Formula, Space group, System, Functional, Remark, Result
amorphous Ge49Te41Ni10, -, -, ML-r2SCAN with HSE06's shift, a learned potential made the glass; this method failed a lab check, estimated Tauc gap 0.5 eV
Sc2CuSi, P21/m, -, ML-hybrid DFT (HSE06), -, estimated band gap 0.0 eV
Fm-3m BaF2(111) on Cmcm InPO4(112), -, -, ML-r2SCAN+rVV10, this method failed a lab check, work of separation 0.9 J/m²
amorphous SiO₂/HfO₂ gate stack with 75% Mo–25% Ba oxide dipole layer, -, -, ML-DFT (r2SCAN), a learned potential made the glass; this method failed a lab check; the HfO2 is largely crystalline, threshold shift -0.67 V
Ba₂PtAg₂, "C2/m, No. 12", -, ML-DFT (r2SCAN), -, formation energy -0.5 eV/atom
Na₃H₂At, "I4/mmm, No. 139", -, ML-DFT (r2SCAN), -, hole mass 1.5 m_e
ZrS₄, "C2/c, No. 15", sulfur-site bromine, ML-hybrid DFT (HSE06), further charges may be stable, transition level above valence band (0/-1) 0.9 eV
Ba₃PtN, "P2₁/m, No. 11", -, ML-r2SCAN+rVV10, -, formation energy -0.6 eV/atom
Re3Pd on amorphous Al2O3, -, -, ML-DFT (r2SCAN), a learned potential made the glass; this method failed a lab check, effective work function 4.5 eV
HAsTeO₅(110) surface, "P2₁/c, No. 14", from the bulk band edges, ML-DFT (r2SCAN), -, ionization energy 7.7 eV
Mo₂O₄(P₂O₇), "Pnma, No. 62", molybdenum-site hafnium, ML-r2SCAN with HSE06 band edges, further charges may be stable, transition level above valence band (0/-1) 2.4 eV
amorphous Be0.8Er0.2O1.45Ge0.36 on 4H-SiC, -, -, ML-r2SCAN with hybrid band edges, a learned potential made the glass; this method failed a lab check; 4f levels left out, electron barrier 0.7 eV
Ca₄HfO₆(101̄0) surface, "R3̄c, No. 167", from the bulk band edges, ML-DFT (r2SCAN), -, ionization energy 4.2 eV
junction between InAs₀.₁₈₇₅P₀.₈₁₂₅ and In₀.₂₅Ga₀.₇₅As₀.₈₁₂₅Sb₀.₁₈₇₅ (substrate: InP(001)), -, -, ML-HSE06 + SOC, this method failed a lab check, hole barrier from the first layer into the second -0.5 eV
amorphous As24Ga13Te47Se16, -, -, ML-r2SCAN+rVV10, a learned potential made the glass, density 5.2 g/cm³
Ti₆GeTe₅, "C2/m, No. 12", -, ML-DFT (r2SCAN), -, phonon-limited resistivity at 300 K 101 μΩ cm
In0.8125Ga0.1875As0.5P0.5/InSb on GaSb(110), -, -, ML-HSE06 + SOC, this method failed a lab check, electron barrier from the first layer into the second 0.7 eV
Mg₂AuN, "Cmcm, No. 63", -, ML-DFT (r2SCAN), without LO-TO splitting, highest zone-center phonon frequency 584 cm-1
Ti₃SiC₂/GaN (0001) stack, -, -, ML-r2SCAN with HSE06 band edges, this method failed a lab check, electron barrier 1.4 eV
K2TiF6, P-3m1, -, ML-DFT (r2SCAN), -, static dielectric constant 8
Mg3Sr4O7, Immm, -, ML-DFT (r2SCAN), without LO-TO splitting, highest zone-center phonon frequency 611 cm-1
amorphous Si92Ba8 oxide, -, -, ML-DFT (r2SCAN), a learned potential made the glass, static dielectric constant 4.8
Na₄SnCl₆(111) surface, "Cmcm, No. 63", -, ML-DFT (r2SCAN), -, ionization energy 5.9 eV
La2Pt4In3Si, P-4m2, -, ML-DFT (r2SCAN), -, formation energy -0.9 eV/atom